Estimates from a network trained on simulations

C10H12CuN2O8S2 [#14] / ML-HSE / low-frequency dielectric constant 4.5
single-layer MoSi2N4/TaC (100) / ML-r2SCAN+rVV10 with HSE06 band edges (remark: this method failed a lab check) / φBn 0.0 eV
Y3Mg2Sn4Au3 [#149] / ML-r²SCAN / electron-phonon resistivity at 300 K 45 μΩ·cm
Sr5MnO6 [C2/m] / ML-r2SCAN+U and HSE06 / electronic part of the relative permittivity (εel) 3.6
Cr7Ge [#200] / ML-r²SCAN / Drude plasma frequency 1.9 eV
KNbO3 (010) (Amm2)/MgGeN2 (010) (Pna2_1) stack / ML-r2SCAN+rVV10 with HSE06 band edges / valence band step from the substrate to the film -1.8 eV
amorphous Sr74Mo26 oxide / ML-r2SCAN+rVV10 (remark: a learned potential made the glass) / volumetric mass density 4.9 g cm⁻³
LiBa2InTe3 [#164] / ML-r2SCAN+rVV10 / modulus of rigidity 14 GPa
Zr2Zn2Ga [#164] / ML-r²SCAN / modulus of rigidity 57 GPa
Sc3RuC4 on α-Ga2O3(0001) / ML-r2SCAN with HSE06 band edges (remark: this method failed a lab check) / φBn -0.1 eV
VMn3Zn2 [#123] / ML-r²SCAN / Drude plasma frequency 4.1 eV
cesium dihydrogen phosphate (1 1 0) [#43] / ML-r²SCAN / ionisation energy 6.5 eV
Y2NbBi3Pt2O15 (2 1 -1) [#7], from the bulk band edges / ML-HSE / ionisation energy 6.5 eV
a-Hf0.56Zr0.17La0.15Al0.12O0.782N0.722 / ML-r2SCAN with HSE06's shift (remark: a learned potential made the glass; this method failed a lab check) / predicted Tauc gap 3.3 eV
Ba9Hf6Zn6Co12Bi2 [#8], neutral Ba vacancy (V_Ba), barium-rich environment / ML-r2SCAN+rVV10 / ΔEf 1.4 eV
AlP0.5625As0.4375–Ga0.375Al0.625As heterointerface grown on GaAs(001) / ML-HSE06 + spin-orbit coupling (remark: this method failed a lab check) / conduction band step from the first layer to the second layer 0.5 eV